According to ML-r²SCAN with HSE06 band edges, AlGaAs2(110) contacted by PtGa2 (remark: this method failed a lab check) has an electron barrier of 1.04 eV.

At the ML-r²SCAN+rVV10 level, YGa12Al3P16 [I-43m] shows an estimated band gap of 1.77 eV.

At the ML-r²SCAN+U and HSE06 level, FeTiTaO6 [P42nm] shows an electronic permittivity of 5.56.

According to ML-r²SCAN+rVV10, Sr6SeS5 [C2/m] has a bulk modulus of 53 GPa.

According to ML-r²SCAN with hybrid band edges, a-Zr0.8Al0.2O1.9/InAlAs2 (remark: a learned potential made the glass; this method failed a lab check) has an electron barrier of 1.47 eV.

According to ML-HSE06+SOC, the interface of Ge with GaPSb (Sb content 31.25%), (001) orientation, at the in-plane lattice constant of GaAs (remark: this method failed a lab check) has an electron barrier from the first layer into the second of 0.27 eV.

At the ML-r²SCAN+U level, Sr2O3 [P3] shows a mean electron effective mass of 1.18 electron masses.

According to ML-r²SCAN+rVV10, BaYAlS4 [P21/m] has a mean electron effective mass of 0.66 electron masses.

According to ML-r2SCAN meta-GGA, Au3MnF8 [R-3m] has a formation energy of -1.53 eV per atom.

At the ML-r2SCAN meta-GGA level, the Fe–Ir antisite pair in Ir3Fe3C [Fd-3m] (charge: 0) shows an energy to exchange two nearby atoms of 0.40 eV.

According to ML-r2SCAN meta-GGA, Sr2NF [I4_1/amd] has an electronic permittivity by r2SCAN of 4.30.

At the ML-HSE06+SOC level, the interface of In0.25Ga0.75As0.25Sb0.75 with In0.875Al0.125As0.125P0.875, (110) orientation, at the in-plane lattice constant of GaAs0.25Sb0.75 (remark: this method failed a lab check) shows an electron barrier from the first layer into the second of -0.24 eV.

According to ML-r2SCAN meta-GGA, Pd3Mo on amorphous ZrO2 (remark: a learned potential made the glass) has a unrelaxed work of separation of 1.41 J/m².

According to ML-r²SCAN0, Ba2Cd(AlO3)2 [P-1] has an estimated band gap of 5.58 eV.

According to ML-r²SCAN+rVV10, monolayer arsenene on Bi(0001) has a unrelaxed work of separation of 0.30 J/m².

According to ML-HSE06 hybrid DFT, Ag2AlGaSe4 [I-42m] has a formation energy of -0.64 eV per atom.

At the ML-r²SCAN with HSE06's shift level, amorphous (Si0.67Te0.25Hf0.08)O2 (remark: a learned potential made the glass; this method failed a lab check) shows an estimated Tauc gap of 4.28 eV.

According to ML-r2SCAN meta-GGA, Ti4Ru3Rh [R-3m] has a shear modulus of 103 GPa.

According to ML-HSE06 hybrid DFT, Cs3K2Ti8O18 [Pm] has an estimated band gap of 0.62 eV.

According to ML-r2SCAN meta-GGA, Mg5In6Sn [Immm] has a bulk modulus of 46.7 GPa.

According to ML-r2SCAN meta-GGA, Co2PdOSi4 [Amm2] has an estimated band gap of 0.00 eV.

According to ML-r2SCAN meta-GGA, the Cu–Ba antisite pair in Ba7Cu [Fm-3m] (charge: 0) has an energy to exchange two nearby atoms of 1.63 eV.

At the ML-HSE06 hybrid DFT level, an ordered CuGe0.5Si0.5SeS(100) slab [C2] (from the bulk band edges) shows an ionization potential of 5.12 eV.

According to ML-r2SCAN meta-GGA, the neutral Ga vacancy in Rh2HfGa [I4/mmm] (Ga-rich) has a formation energy of 2.69 eV.

At the ML-DFT (PBEsol) level, Sc2RhAg [Pm] shows a shear modulus of 32.5 GPa.

At the ML-r2SCAN meta-GGA level, crystalline Tc3V on amorphous Al2O3 with 7 O/nm² between them (remark: a learned potential made the glass; this method failed a lab check) shows an effective work function of 5.18 eV.

At the ML-r2SCAN meta-GGA level, BeGeAsP [Cc] shows a mean linear thermal expansion at 300 K of 5.7 ppm/K.

At the ML-r²SCAN+rVV10 level, a NaAg5Cl8(102) slab [I-4] shows a work function of 6.39 eV.

At the ML-r2SCAN meta-GGA level, Li5BO4 [Pmmn] (temperature: 300) shows a mean lattice thermal conductivity with one isotope of each element at 300 K by the Boltzmann equation in r2SCAN of 9.7 W/(m K).

According to an ML model of the study of a defect (r²SCAN+rVV10, against HSE06's band edges), a Co interstitial in Pb2SbI [R-3m] (remark: further charges may be stable) has a defect's formation energy in mid-gap, under the growth that favours it of 1.94 eV.

According to ML-r²SCAN+rVV10, the neutral Se vacancy in CuGeAsSe [Pca2_1] (Se-rich) has a formation energy of 2.13 eV.

According to ML-r²SCAN+rVV10, amorphous Ge45S38Ga17 (remark: a learned potential made the glass) has a density of 4.14 g/cm³.